Surrogate-model predictions

Task: estimate the estimated r2SCAN result for Nb on the Zn site paired with a Zn vacancy [-1] in ZnS (space group F-43m) (zinc-blende).
Answer: diffusion barrier 1.71 eV

Task: estimate the estimated HSE06 result for Cl_N bound to a nearest-neighbour N vacancy [+3] in bulk hexagonal BN.
Answer: migration enthalpy 5.31 eV

Q: What does estimated r2SCAN give for Ge_i in charge state +1 in WS2 (bulk 2H)?
A: The migration barrier is 1.11 eV.

Task: estimate the ML-r2SCAN result for Cl_O with a neighbouring V_O in charge state +3 in Y2O3 (bixbyite).
Answer: kinetic barrier to long-range diffusion 1.78 eV

Q: What does ML-predicted r2SCAN give for Fe in interstitial configuration in the +2 charge state in Cu2O (cuprite)?
A: The migration barrier is 0.38 eV.

Task: estimate the ML-predicted r2SCAN result for diffusing Ga interstitials carrying total charge -1 in BeO (wurtzite).
Answer: migration barrier 1.1 eV

Q: What does estimated r2SCAN give for Ru interstitial [+1] in MoS2 (space group P63/mmc) (bulk 2H)?
A: The migration barrier is 1.27 eV.

Task: estimate the ML-estimated HSE06 result for Lu atom at an interstitial site in charge state +3 in bixbyite Sc2O3.
Answer: hopping barrier for long-range diffusion 2.25 eV

Task: estimate the ML-predicted HSE06 result for Ge interstitial carrying total charge +2 in ZnSe (zinc-blende).
Answer: long-range migration barrier 0.87 eV

Task: estimate the estimated r2SCAN result for interstitially diffusing Pd with charge +2 in AlN (wurtzite).
Answer: activation energy for migration 1.53 eV

Task: estimate the ML-r2SCAN result for substitutional B on the Zr sublattice diffusing with a Zr vacancy [-5] in monoclinic ZrO2.
Answer: migration barrier 2.33 eV

Task: estimate the ML-estimated HSE06 result for W_Ga bound to a nearest-neighbour Ga vacancy [-3] in GaN (space group P63mc) (wurtzite).
Answer: diffusion barrier 2.63 eV